Rough figures, taken from calculations and perturbed at random

A defect pair of a Ti substitutional on Al and a C substitutional on N (Ti_Al–C_N) in wurtzite AlN was studied in approximate HSE (remark: C_N–Ti_Al(+4) may not be converged), where its transition level above valence band (+4/+1) equals 0.44 eV.

Within approximate HSE, a defect pair of a Sn substitutional on Hf and a Mg substitutional on Hf (Sn_Hf–Mg_Hf) in m-HfO2 is found to have a transition level above valence band (0/-2) of 1.69 eV.

Within approximate HSE, a defect pair of a N monovacancy and a C substitutional on N (V_N–C_N) in beta-Si3N4 is found to have a transition level above valence band (+2/0) of 1.17 eV.

Within approximate HSE, a defect pair of an interstitial H atom and interstitial C (H_i–C_i) in 4H-SiC is found to have a transition level above valence band (0/-1) of 2.62 eV.

Within approximate HSE, a defect pair of a Ge substitutional on Ga and a Ca substitutional on Ga (Ge_Ga–Ca_Ga) in β-Ga2O3 (C2/m, no. 12) is found to have a transition level above valence band (+1/0) of 0.23 eV.

A defect pair of interstitial O and interstitial O (O_i–O_i) in low quartz (SiO2) was studied in approximate HSE, where its transition level above valence band (0/-1) equals 3.62 eV.

Within approximate HSE, a defect pair of an Y substitutional on Ti and a Mg substitutional on Ti (Y_Ti–Mg_Ti) in anatase TiO2 (I4_1/amd, no. 141) (remark: the host may rearrange around Mg_Ti–Y_Ti(0)) is found to have a transition level above valence band (0/-1) of 0.76 eV.

A defect pair of an interstitial F atom and a F substitutional on O (F_i–F_O) in monoclinic ZrO2 was studied in approximate HSE (remark: F_O–F_i can rearrange into a lower defect), where its transition level above valence band (+1/0) equals 0.66 eV.